melt-quenched amorphous Si-Sn-O (cation ratio Si:Sn = 76:24) by ML-r2SCAN+rVV10 (remark: a learned potential made the glass) -> modulus of elasticity in tension 68 GPa